Estimates, from a fitted model

Columns: ML-estimated lattice parameter [ångströms]; ML-estimated formation enthalpy [eV/atom]
BaFCl0.6Br0.4 [#129] 4.482 -3.58
W3CsCl9 [#147] 8.87 -1.18
LiCuFeF6 [P42/mnm] 4.721 -2.47
CuTi3N [#221] 4.590 -0.90
CdAuGd [#189] 7.55 -0.66
ZrAuO [P-62m] 4.724 -1.87
hafnium monosulfide (HfS) [#187] 3.355 -1.65
Sr7F12Br2 [P-6] 6.75 -3.98
Ga6RuRh [Im-3] 6.81 -0.42
Ga3Zn2TbO8 [#224] 6.54 -2.45
W3Re2Sr8O24 [#166] 6.48 -2.72
Au5Tm3O12 [#230] 7.38 -1.70
Co3Sn2S0.87Se1.13 [#166] 5.329 -0.32
SiAsNO2F2 [#82] 9.25 -2.00
Fe2Ba3TeS9 [#194] 8.75 -1.26
Ge3Pt2 [P4/mbm] 4.352 -0.37
NiCa2Ge2O7 [#113] 7.35 -2.40
SbTiY [#139] 4.154 -0.88
Tm4Ge2Se3O7 [I41/amd] 8.84 -2.76
InAs0.57Al0.43 [#216] 7.22 -0.19
Sr3Te2I2 [#199] 8.74 -1.93
EuPCrO [#129] 3.780 -1.94
Ta2YbLaO8 [#141] 6.238 -3.55
InMgDy [#189] 7.64 -0.48